Machine-learning estimates, not calculations

Task: estimate the estimated hybrid DFT (HSE06) result for an In–Ti defect pair (In_Si–Ti_Si) in beta-Si3N4 (remark: shallow levels aren't counted).
Answer: (-3/-2) triple acceptor level above the valence band 5.77 eV

Q: What does surrogate hybrid DFT (HSE06) give for Ba on Zr's site next to P on O's site in monoclinic ZrO2 [P21/c] (remark: shallow levels aren't counted)?
A: The (+3/+5) transition level above the valence band is 1.68 eV.

Q: What does ML-estimated hybrid DFT (HSE06) give for an Al–Nb defect pair (Al_Si–Nb_Hf) in tetragonal HfSiO4 [I41/amd] (remark: shallow levels aren't counted)?
A: The (-2/-1) double acceptor level above the valence band is 5.56 eV.

Task: estimate the ML-estimated hybrid DFT (HSE06) result for Be on In's site next to Na on Ga's site in CuAu-I ordered InGaAs2 [P-4m2] (an ordered alloy) (remark: shallow levels aren't counted).
Answer: (-2/-1) double acceptor level above the valence band 0.38 eV

Q: What does ML-estimated hybrid DFT (HSE06) give for interstitial Cl next to interstitial Cl in C [Fd-3m] (remark: shallow levels aren't counted)?
A: The (+1/+2) double donor level above the valence band is 1.36 eV.

Task: estimate the ML-estimated hybrid DFT (HSE06) result for a Mg–N defect pair (Mg_Y–N_O) in cubic Y2O3 (remark: shallow levels aren't counted).
Answer: (-2/-1) double acceptor level above the valence band 3.07 eV

Q: What does ML-estimated hybrid DFT (HSE06) give for interstitial Co next to interstitial N in diamond cubic Si [Fd-3m] (remark: shallow levels aren't counted)?
A: The (0/+1) donor level above the valence band is 0.19 eV.

Q: What does ML-estimated hybrid DFT (HSE06) give for a Se–Mn defect pair (Se_S–Mn_i) in 2H-MoS2 [P63/mmc] (remark: shallow levels aren't counted)?
A: The (0/+1) donor level above the valence band is 1.27 eV.